1. rhombohedral HfBi2CaO6 [R3], tin incorporated on the bismuth sublattice, in the growth regime where the defect forms most readily: ML-r2SCAN with HSE06 band edges (remark: further charges may be stable) defect formation energy E^f for a mid-gap Fermi level 1.16 eV
2. Ca3(PO4)2 [R-3m], O vacancy, in the growth that favours it most: ML-r2SCAN with HSE06 band edges (remark: further charges may be stable) defect formation energy E^f for a mid-gap Fermi level 1.19 eV
3. PbWTeO5F2 [P21/c], W on Te's site, in the growth that favours it most: ML-r2SCAN with HSE06 band edges (remark: further charges may be stable) defect formation energy E^f for a mid-gap Fermi level 1.77 eV
4. triclinic AlGa3O6 [P-1], magnesium incorporated on the gallium sublattice, in the growth regime where the defect forms most readily: ML-r2SCAN with HSE06 band edges (remark: further charges may be stable) defect formation energy E^f for a mid-gap Fermi level 0.81 eV
5. CdS [F-43m], S vacancy, in the growth that favours it most: ML-r2SCAN+rVV10 with HSE06 band edges (remark: further charges may be stable) defect formation energy E^f for a mid-gap Fermi level 1.16 eV
6. cubic BaTe [Fm-3m], fluorine incorporated on the tellurium sublattice, in the growth regime where the defect forms most readily: ML-r2SCAN+rVV10 with HSE06 band edges (remark: further charges may be stable) defect formation energy E^f for a mid-gap Fermi level 0.15 eV
7. orthorhombic PbHgP14 [Pnma], oxygen incorporated on the phosphorus sublattice, in the growth regime where the defect forms most readily: ML-r2SCAN with HSE06 band edges (remark: further charges may be stable) defect formation energy E^f for a mid-gap Fermi level 1.51 eV
8. monoclinic ZnCdSe2 [Cm], titanium incorporated on the zinc sublattice, in the growth regime where the defect forms most readily: ML-r2SCAN+rVV10 with HSE06 band edges (remark: further charges may be stable) defect formation energy E^f for a mid-gap Fermi level 0.67 eV
9. Ag3AuSe2 [I4132], Zn on Ag's site, in the growth that favours it most: ML-r2SCAN with HSE06 band edges (remark: further charges may be stable) defect formation energy E^f for a mid-gap Fermi level 0.64 eV
10. tetragonal Ti4Sr3BaO12 [I4mm], hydrogen interstitial defect: an ML model of the study of a defect (r2SCAN, against HSE06's band edges) (remark: further charges may be stable) defect formation energy E_f (EF at midgap, most favorable chemical potentials) 0.38 eV
11. MgTe2 [Pa-3], F on Te's site, in the growth that favours it most: ML-r2SCAN+rVV10 with HSE06 band edges (remark: further charges may be stable) defect formation energy E^f for a mid-gap Fermi level 1.65 eV
12. tetragonal Mn4SiSe2 [I4/mmm], fluorine incorporated on the selenium sublattice, in the growth regime where the defect forms most readily: ML-r2SCAN+rVV10 with HSE06 band edges (remark: further charges may be stable) defect formation energy E^f for a mid-gap Fermi level 1.65 eV